{"compound": "Al2Te2Se (130) surface", "space_group": "Imm2, no. 44", "system": "from the bulk band edges", "method": "ML-hybrid DFT (HSE06)", "ionization potential [eV]": 6.71}
{"compound": "Ag2CdSiTe4", "space_group": "I-42m, no. 121", "system": "indium on the cadmium site (InCd)", "method": "ML-hybrid DFT (HSE06)", "remark": "further charges may be stable", "transition level above valence band (+1/0) [eV]": 1.05}
{"compound": "Au(001) on TiO2-terminated cubic perovskite-structured SrTiO3(001)", "method": "ML-r2SCAN+rVV10 with HSE06 band edges", "electron barrier [eV]": 0.68}
{"compound": "SrPd5O7", "space_group": "Pbcn, no. 60", "method": "ML-hybrid DFT (HSE06)", "estimated band gap [eV]": 0.62}
{"compound": "Mg5TeS4 (100) surface", "space_group": "P4/mmm, no. 123", "method": "ML-DFT (r2SCAN)", "surface energy [J/m2]": 0.39}
{"compound": "Cs3Ti6Pd7Se10 (101) surface", "space_group": "Pm, no. 6", "method": "ML-RPBE", "adsorption energy of H by RPBE [eV]": -0.30}
{"compound": "ZrVNi4 (11-24) surface", "space_group": "P6/mmm, no. 191", "method": "ML-DFT (r2SCAN)", "work function [eV]": 4.26}
{"compound": "YScTe3", "space_group": "Cccm, no. 66", "system": "bromine on the tellurium site (BrTe)", "method": "ML-DD-RSH-CAM", "remark": "further charges may be stable", "transition level above valence band (+1/0) [eV]": 0.67}